# Values estimated by a neural network for materials that may not exist (not calculations)

Calculations on ordered Ba0.5Sr0.5CoB2O5 (Cmc21) with ML-r²SCAN+U shifted to the HSE06 gap yield an ideal solar cell efficiency for a 0.5 μm thick absorber with direct absorption only of 0.0 %.
Calculations on CrGeF5 (Immm) with ML-r²SCAN+U shifted to the HSE06 gap yield an ideal solar cell efficiency for a 0.5 μm thick absorber with direct absorption only of 0.3 %.
With ML-r²SCAN+rVV10 shifted to the HSE06 gap, we obtain for CsSiAs (R3m) an ideal solar cell efficiency for a 0.5 μm thick absorber with direct absorption only of 22.2 %.
With ML-r²SCAN shifted to the HSE06 gap, we obtain for IrMgO6Sr3 (R-3c) an ideal solar cell efficiency for a 0.5 μm thick absorber with direct absorption only of 22.3 %.
With ML-r²SCAN shifted to the HSE06 gap, we obtain for CoGe4N6 (Pnnm) an ideal solar cell efficiency for a 0.5 μm thick absorber with direct absorption only of 2.7 %.
Calculations on Cs6F18H6MgPb2 (Pbcn) with ML-r²SCAN shifted to the HSE06 gap yield an ideal solar cell efficiency for a 0.5 μm thick absorber with direct absorption only of 0.0 %.
With ML-r²SCAN shifted to the HSE06 gap, we obtain for Li4TlCl5 (P3m1) an ideal solar cell efficiency for a 0.5 μm thick absorber with direct absorption only of 0.1 %.
Calculations on O2H7N (P21/c) with ML-r²SCAN+rVV10 shifted to the HSE06 gap yield an ideal solar cell efficiency for a 0.5 μm thick absorber with direct absorption only of 0.0 %.
With ML-r²SCAN+rVV10 shifted to the HSE06 gap, we obtain for BaCa2Se3 (Immm) an ideal solar cell efficiency for a 0.5 μm thick absorber with direct absorption only of 2.1 %.
With ML-r²SCAN+U shifted to the HSE06 gap, we obtain for O24P6Ta3V (P1) an ideal solar cell efficiency for a 0.5 μm thick absorber with direct absorption only of 0.6 %.
Calculations on BaNa2O4Si (P21/m) with ML-r²SCAN shifted to the HSE06 gap yield an ideal solar cell efficiency for a 0.5 μm thick absorber with direct absorption only of 0.0 %.
With ML-r²SCAN shifted to the HSE06 gap, we obtain for Ga5La3O14Pd (P321) an ideal solar cell efficiency for a 0.5 μm thick absorber with direct absorption only of 0.1 %.
With ML-r²SCAN shifted to the HSE06 gap, we obtain for C2K2O4 (P21/c) an ideal solar cell efficiency for a 0.5 μm thick absorber with direct absorption only of 0.0 %.
With ML-r²SCAN+rVV10 shifted to the HSE06 gap, we obtain for C4H10ZnN2O5 (P-1) an ideal solar cell efficiency for a 0.5 μm thick absorber with direct absorption only of 0.0 %.
With ML-r²SCAN+rVV10 shifted to the HSE06 gap, we obtain for NaTl3Zr2S6 (C2/m) an ideal solar cell efficiency for a 0.5 μm thick absorber with direct absorption only of 11.1 %.
Calculations on B3Ca4LiS9 (Ama2) with ML-r²SCAN shifted to the HSE06 gap yield an ideal solar cell efficiency for a 0.5 μm thick absorber with direct absorption only of 0.0 %.
With ML-r²SCAN+U shifted to the HSE06 gap, we obtain for MnO8P2W (P1) an ideal solar cell efficiency for a 0.5 μm thick absorber with direct absorption only of 14.7 %.
With ML-r²SCAN shifted to the HSE06 gap, we obtain for Ba2GeMgO8Ti2 (P1) an ideal solar cell efficiency for a 0.5 μm thick absorber with direct absorption only of 1.5 %.
With ML-r²SCAN+rVV10 shifted to the HSE06 gap, we obtain for Bi2S4Sr3Te2 (R-3m) an ideal solar cell efficiency for a 0.5 μm thick absorber with direct absorption only of 22.5 %.
Calculations on Se6SnSr5 (C2/m) with ML-r²SCAN+rVV10 shifted to the HSE06 gap yield an ideal solar cell efficiency for a 0.5 μm thick absorber with direct absorption only of 2.8 %.
With ML-r²SCAN shifted to the HSE06 gap, we obtain for H6Li2N2Te (P-3m1) an ideal solar cell efficiency for a 0.5 μm thick absorber with direct absorption only of 2.3 %.
Calculations on C6H8O4 (P-4b2) with ML-r²SCAN+rVV10 shifted to the HSE06 gap yield an ideal solar cell efficiency for a 0.5 μm thick absorber with direct absorption only of 0.0 %.
With ML-r²SCAN+U shifted to the HSE06 gap, we obtain for Al2MnO6Ti (P4/mmm) an ideal solar cell efficiency for a 0.5 μm thick absorber with direct absorption only of 5.5 %.
Calculations on AsCsN2 (C2/c) with ML-r²SCAN shifted to the HSE06 gap yield an ideal solar cell efficiency for a 0.5 μm thick absorber with direct absorption only of 0.0 %.
With ML-r²SCAN+rVV10 shifted to the HSE06 gap, we obtain for Fr2S3Ti (Cmcm) an ideal solar cell efficiency for a 0.5 μm thick absorber with direct absorption only of 19.0 %.
With ML-r²SCAN shifted to the HSE06 gap, we obtain for AsNbO5 (Pmmn) an ideal solar cell efficiency for a 0.5 μm thick absorber with direct absorption only of 0.1 %.
Calculations on In3Li4O8Sc (R-3m) with ML-r²SCAN shifted to the HSE06 gap yield an ideal solar cell efficiency for a 0.5 μm thick absorber with direct absorption only of 0.1 %.
With ML-r²SCAN shifted to the HSE06 gap, we obtain for Ba3CuGe2O8 (C2/m) an ideal solar cell efficiency for a 0.5 μm thick absorber with direct absorption only of 0.0 %.
Calculations on Ag6S8TaV (P-4m2) with ML-r²SCAN shifted to the HSE06 gap yield an ideal solar cell efficiency for a 0.5 μm thick absorber with direct absorption only of 13.3 %.
Calculations on Cu2MnSSe3Sn (Cm) with ML-r²SCAN shifted to the HSE06 gap yield an ideal solar cell efficiency for a 0.5 μm thick absorber with direct absorption only of 30.8 %.
With ML-r²SCAN+rVV10 shifted to the HSE06 gap, we obtain for C2H5N3LiO4AsS (P-1) an ideal solar cell efficiency for a 0.5 μm thick absorber with direct absorption only of 0.0 %.
Calculations on Li6Ni2Pd3PbF24 (P21) with ML-r²SCAN shifted to the HSE06 gap yield an ideal solar cell efficiency for a 0.5 μm thick absorber with direct absorption only of 2.3 %.